Estimated by a model fitted to DFT

| Formula | Symmetry | System | Functional | Remark | Result |
|---|---|---|---|---|---|
| Ge | Fd-3m | Sn migration by the vacancy mechanism, diamond-cubic, on Ge's site, paired with a vacancy of Ge, charge 0 | surrogate r2SCAN | - | migration energy 1.05 eV |
| 4H-SiC | - | Mg on the Si sublattice directly beside B occupying one Si site | ML-estimated HSE06 | - | charge-neutral pair binding energy 0.89 eV |
| m-ZrO2 | - | complex of S substituting for O and Se in place of one O atom | ML-predicted HSE06 | shallow levels aren't counted | thermodynamic charge transition level (+8/+6) from the valence band 0.61 eV |
| CaF2 | Fm-3m | nearest-neighbour pair of an interstitial O atom and the Cu-on-Ca substitution | ML-estimated HSE06 | shallow levels aren't counted | position of the +2/+1 level above the VBM 0.89 eV |
| monoclinic HfO2 | P21/c | Lu in place of one Hf atom next to a Mg atom occupying a Hf site | estimated HSE06 | shallow levels aren't counted | E_C − ε(+1/0) 5.18 eV |
| orthorhombic Si2N2O | - | +1 state of the Ti interstitial | surrogate r2SCAN | - | rate-limiting migration barrier 0.75 eV |
| rhombohedral LaAlO3 | - | Zr_Al-Na_i pair | ML-predicted HSE06 | - | defect-pair binding energy for Zr_Al(+1) + Na_i(+1) → Zr_Al–Na_i(+2) -0.06 eV |
| bulk 2H-WS2 | - | Mg on the W sublattice with one Hf atom in place of a host W atom as its nearest neighbour | surrogate HSE06 | shallow levels aren't counted | E(-2/-3) − E_VBM 1.26 eV |